Learned estimates of DFT results for possibly hypothetical materials (not first-principles results):

[ML-HSE06 with spin–orbit coupling] interface of Zn0.1875Cd0.8125S0.625Se0.375 with Sn0.0625Ge0.9375, pseudomorphic on Ge(001) (remark: this method failed a lab check): electron barrier from the first layer into the second = 0.34 eV
[ML-HSE06 with spin–orbit coupling] interface of In0.8125Al0.1875As0.625P0.375 with Ga0.375In0.625P, pseudomorphic on In0.875Al0.125As(001) (remark: this method failed a lab check): electron barrier from the first layer into the second = 0.11 eV
[ML-HSE06 with spin–orbit coupling] Zn0.3125Cd0.6875Se/In0.5625Al0.4375P on InP(001) (remark: this method failed a lab check): electron barrier from the first layer into the second = 0.64 eV
[ML-HSE06 with spin–orbit coupling] interface of InP with In0.25Al0.75As0.3125Sb0.6875, pseudomorphic on InP(110) (remark: this method failed a lab check): electron barrier from the first layer into the second = 0.52 eV
[ML-HSE06 with spin–orbit coupling] GaAs0.3125Sb0.6875/In0.375Al0.625Sb on GaSb(001) (remark: this method failed a lab check): electron barrier from the first layer into the second = 0.79 eV
[ML-HSE06 with spin–orbit coupling] interface of Ga0.1875In0.8125P with Ga0.9375Al0.0625As, pseudomorphic on InP(110) (remark: this method failed a lab check): electron barrier from the first layer into the second = -0.21 eV
[ML-HSE06 with spin–orbit coupling] AlSb/Al0.5Ga0.5As0.125Sb0.875 on Al0.875Ga0.125Sb(110) (remark: this method failed a lab check): electron barrier from the first layer into the second = -0.31 eV
[ML-HSE06 with spin–orbit coupling] interface of In0.0625Al0.125Ga0.8125As0.75P0.25 with GaSb0.1875As0.8125, pseudomorphic on Al0.375Ga0.625As(001) (remark: this method failed a lab check): electron barrier from the first layer into the second = -0.16 eV
[ML-HSE06 with spin–orbit coupling] interface of Ga0.6875In0.3125N with Ga0.875In0.125N, pseudomorphic on AlN(0001) (remark: this method failed a lab check): electron barrier from the first layer into the second = 0.49 eV
[ML-HSE06 with spin–orbit coupling] interface of InP0.5625As0.4375 with In0.3125Al0.6875As0.75P0.25, pseudomorphic on InAs(001) (remark: this method failed a lab check): electron barrier from the first layer into the second = 0.65 eV
[ML-HSE06 with spin–orbit coupling] interface of InP with In0.5Ga0.5As0.5Sb0.5, pseudomorphic on GaSb(001) (remark: this method failed a lab check): electron barrier from the first layer into the second = -0.07 eV
[ML-HSE06 with spin–orbit coupling] interface of MgS with Ga0.5625In0.4375As, pseudomorphic on GaAs(001) (remark: this method failed a lab check): electron barrier from the first layer into the second = -0.91 eV